These calculated values have been blurred a little, so none is exact

[approximate HSE06] 4H-SiC, vacancy of C next to a vacancy of Si (remark: v_Si can rearrange into a lower defect): binding energy in the neutral charge state = 4.62 eV
[approximate HSE06] monoclinic HfO2, carbon in place of one oxygen atom paired with lutetium replacing a hafnium atom: complex binding energy with E_F at mid-gap = 1.28 eV
[approximate HSE06] Al2O3 [R-3c], interstitially diffusing Ta [+2], corundum, unpaired electrons: 1: migration barrier (along [0 0 1]) = 2.99 eV